The numbers that follow are not calculations or measurements: all are machine-learned estimates of what the specified method would give. Some random noise has been added.

We report the ML-estimated r2SCAN+rVV10 relaxed work of separation (impurity left on the energetically preferred surface) for Re (0001) bonded to Hf-ended SrHfO₃ (010) with C impurities at 9.0e14 cm⁻² in between (remark: this method failed a lab check: a work of adhesion's change between two substrates) as 1.1 J/m2.
Within ML-estimated r2SCAN meta-GGA, the segregation energy (minimum dopant energy over interface sites minus its energy within the semiconductor) for Mn at an interstitial site at the interface of YGa₂ (relaxed from COD 1523117) on Si (100) (remark: an idealized interface) comes to -1.6 eV.
Result for an In-on-La substitution neighboring an interstitial Pt atom in rhombohedral LaAlO3, ML-estimated HSE06 hybrid DFT level, pair binding energy (neutral defects, positive = bound): 3.21 eV.
For a system consisting of interstitial O at the interface of PdSi on Si (110) (remark: an idealized interface), the ML-estimated r2SCAN meta-GGA segregation energy (minimum dopant energy over interface sites minus its energy within the semiconductor) is -0.28 eV.
In this work, the binding energy of the complex (neutral defects, positive means attraction) for a sulfur–silver defect pair (Sᵢ–Ag(In)) in cubic In₂O₃ at the ML-estimated HSE06 hybrid DFT level is 2.13 eV.
Note that the ML-estimated r2SCAN meta-GGA interfacial work of separation for Zr-ended SrZrO₃ (101) coated with Cr (110), with O at 11.9 atoms per nm² at the boundary (remark: not checked against measurements) is 0.9 J/m2.
Applied to the Al_Ge substitutional defect at the plane of contact between Cr and Ge (111) (remark: an idealized interface), ML-estimated r2SCAN meta-GGA gives the energy of segregation (dopant at the optimal interface site minus dopant in the semiconductor) as -0.63 eV.
[ML-estimated r2SCAN meta-GGA] The relaxed work of separation for a layer of TiN (001) on a substrate of quartz-structured SiO₂ (0001) with 0.33 ML of H sandwiched between them (remark: not checked against measurements) is 0.1 J/m2.
If you need the full dissociation energy (cost of separating the cluster into a vacancy and individual dopants, all neutral) for a cluster of one P and two Mg substituted next to a vacancy in diamond cubic silicon (Fd-3m), ML-estimated HSE06 hybrid DFT gives 5.69 eV.
Density functional theory with ML-estimated HSE06 hybrid DFT puts the association energy (neutral defects, energy cost of separating the pair) for a complex of the palladium interstitial and the fluorine interstitial in zincblende SiGe (an ordered alloy) at about 0.9 eV.
Question: For F on Se's site next to interstitial Na in 2H-WSe2 (P63/mmc), what is the E_b (> 0 is attractive) for neutral defects in ML-estimated HSE06 hybrid DFT? Answer: 1.1 eV.
The ML-estimated r2SCAN meta-GGA relaxed work of separation (cost per unit area of detaching the film, with the impurity on the more favourable face) for the CuAu (101)/LaAlO₃ (101̄0) junction incorporating 5.0 atoms/nm² of O (remark: not checked against measurements) is about 1.08 J/m2.
Estimated pair binding energy for neutral defects (positive means attraction) for a complex of a substitutional Pt dopant and a substitutional Na dopant in diamond-cubic Ge (Fd-3m) (ML-estimated HSE06 hybrid DFT): about 1.3 eV.
For a system consisting of TiAl (101)/Hf-ended SrHfO₃ (101) with B at an areal density of 12.1 nm^-2 between film and substrate (remark: not checked against measurements), the ML-estimated r2SCAN meta-GGA relaxed work of adhesion is 1.30 J/m2.
In the ML-estimated HSE06 hybrid DFT description of substitutional Sc on the Si site next to substitutional In on the Si site (ScSi–InSi) in disilicon dinitride oxide (Cmc2₁), the binding energy Eb (> 0 is attractive) for neutral pair from neutral constituents is 0.27 eV.
